Predictions of a model fitted to DFT for possibly hypothetical materials.

ML-r2SCAN+rVV10 run on Fddd RuAl2(111)/P21/c TaON(111) stack (remark: this method failed a lab check) finished: work of separation W_sep = 2.08 J/m²
ML-r2SCAN+rVV10 run on Fm-3m Ag(100)/I4/mmm Ba2ZrO4(001) stack, coincidence cell 2 (remark: this method failed a lab check) finished: work of separation W_sep = 0.69 J/m²
ML-r2SCAN+rVV10 run on Cmcm La3TaO7(100) on Pm-3m LaAlO3(100) (remark: this method failed a lab check) finished: work of separation W_sep = 2.54 J/m²
ML-r2SCAN+rVV10 run on P213 PtAl(111)/F-43m CdSe(110) stack, coincidence cell 2 (remark: this method failed a lab check) finished: work of separation W_sep = 1.47 J/m²
ML-r2SCAN+rVV10 run on Pnma AlO2H(100)/P63mc ZnO(0001)A stack (remark: this method failed a lab check) finished: work of separation W_sep = 1.19 J/m²
ML-r2SCAN+rVV10 run on Fm-3m ScB12(100)/P63/mmc CrSb(0001) stack, coincidence cell 3 (remark: this method failed a lab check) finished: work of separation W_sep = 3.15 J/m²
ML-r2SCAN+rVV10 run on I4/m Ti5Te4(110)/F-43m VFeSb(100) stack (remark: this method failed a lab check) finished: work of separation W_sep = 1.58 J/m²
ML-r2SCAN+rVV10 run on Im-3m Nb(111)/Fm-3m Ba2MgWO6(111) stack (remark: this method failed a lab check) finished: work of separation W_sep = 1.85 J/m²